Estimates for ideal, clean interfaces

Compound & Functional & Remark & Work of separation [J/m²] \\
\hline
rhombohedral Pt2Te3 (0001)/cubic TmTl (111) stack & ML-predicted r2SCAN+rVV10 & - & 1.65 \\
I41md NbP(101) on C2/c Cu6Sn5(001) & ML-predicted r2SCAN+rVV10 & - & 2.49 \\
cubic Ag (110)/monoclinic Bi2In4S9 (001) stack & ML-predicted r2SCAN+rVV10 & this method failed a lab check: work of separation & 1.05 \\
hexagonal Ti (10-11)/tetragonal TaAs (101) stack & ML-predicted r2SCAN+rVV10 & - & 4.32 \\
Sr (001)/TaN (10−11) (ε-TaN type) interface & ML-predicted r2SCAN+rVV10 & this method has passed no lab check, and failed one on pairs that react & 1.93 \\
orthorhombic SrSn (001)/orthorhombic ScSi (001) stack & ML-predicted r2SCAN+rVV10 & - & 1.02 \\
cubic Fe (100)/tetragonal AlInAs2 (112) [zincblende (110)] stack & ML-predicted r2SCAN+rVV10 & this method failed a lab check: work of separation & 2.39 \\
hexagonal WC (10-10)/tetragonal In (001) stack & ML-predicted r2SCAN+rVV10 & - & 2.07 \\
hexagonal NbSe2 (0001)/rhombohedral Bi (01-15) stack & ML-predicted r2SCAN+rVV10 & - & 0.47 \\
R-3m PtCoO2(01-12) on I-42m Cu2ZnGeS4(001) & ML-predicted r2SCAN+rVV10 & this method failed a lab check: work of separation & 0.76 \\
Fd-3m LaNi2(111) on P63mc AlN(10-10) & ML-predicted r2SCAN+rVV10 & this method failed a lab check: work of separation & 2.05 \\
orthorhombic NiGe (101)/monoclinic TiS3 (001) stack & ML-predicted r2SCAN+rVV10 & this method failed a lab check: work of separation & 1.12 \\
F-43m NbRuSb(110) on I-43d Th3P4(110) & ML-predicted r2SCAN+rVV10 & - & 2.32 \\
rhombohedral NaHoS2 (10-14)/orthorhombic CaTiO3 (010) stack & ML-predicted r2SCAN+rVV10 & - & 1.57 \\
rhombohedral Al6Ge5 (10-11)/rhombohedral LiCoO2 (0001) stack & ML-predicted r2SCAN+rVV10 & - & 0.68 \\
hexagonal Ti2AlC (0001)/cubic BN (111)B stack & ML-predicted r2SCAN+rVV10 & this method failed a lab check: work of separation & 3.88 \\
CuAu (101)/B-terminated CuAl2-structured Mo2B (001) interface & ML-predicted r2SCAN+rVV10 & this method has passed no lab check, and failed one on pairs that react & 3.16 \\
cubic K2PtCl6 (100)/cubic LiZnN (100) stack & ML-predicted r2SCAN+rVV10 & - & 0.67 \\
tetragonal Hf2Si (001)/cubic LaSe (100) stack & ML-predicted r2SCAN+rVV10 & - & 1.73 \\
orthorhombic AlGaN2 (010) [wurtzite (10-10)]/monoclinic GdNbO4 (110) stack & ML-predicted r2SCAN+rVV10 & - & 1.48 \\
hexagonal NbN (10-10)/hexagonal PrBr3 (10-11) stack & ML-predicted r2SCAN+rVV10 & this method failed a lab check: work of separation & 0.28 \\
orthorhombic ZrGe2 (010)/cubic ScB12 (100) stack & ML-predicted r2SCAN+rVV10 & - & 3.31 \\
rhombohedral PtTe (0001)/trigonal CaSb2O6 (10-11) stack & ML-predicted r2SCAN+rVV10 & this method failed a lab check: work of separation & 0.4 \\
Cmcm HfSi2(021) on F-43m AlAs(110) & ML-predicted r2SCAN+rVV10 & this method failed a lab check: work of separation & 1.21 \\
Ca (111)/Al2O3 (01−12) (corundum type) interface & ML-predicted r2SCAN+rVV10 & this method failed a lab check: a work of adhesion's change between two substrates & 1.29 \\
I4/mmm In(101) on Fd-3m LuRh2(110) & ML-predicted r2SCAN+rVV10 & - & 3.05 \\
cubic TmTl (110)/hexagonal WN (0001) stack & ML-predicted r2SCAN+rVV10 & - & 4.05 \\
cubic Mo (111)/tetragonal V8N (100) stack & ML-predicted r2SCAN+rVV10 & - & 5.13 \\
Al3Sc (111)/SiO2 (101) (α-cristobalite type) interface & ML-predicted r2SCAN+rVV10 & this method failed a lab check: a work of adhesion's change between two substrates & 0.29 \\
trigonal Sb2Te (0001)/tetragonal Ti2N (110) stack & ML-predicted r2SCAN+rVV10 & - & 2.77 \\
hexagonal GaS (0001)/cubic Na3OCl (100) stack & ML-predicted r2SCAN+rVV10 & - & 0.36 \\
Fm-3m Cu(100) on P-4m2 InGaSb2(001) [zincblende (100)] & ML-predicted r2SCAN+rVV10 & this method failed a lab check: work of separation & 1.7 \\